Estimated by a model fitted to DFT

diamond cubic Si in Fd-3m, Mn_i interstitial beside a C interstitial
functional: ML-predicted HSE06
binding energy, neutral complex from neutral partners: 2.25 eV

wurtzite AlN in P63mc, first-neighbour pair formed by O at an interstitial site and an extra Co atom between lattice sites
functional: ML-HSE06
remark: shallow levels aren't counted
transition level below conduction band (+3/+2): 5.59 eV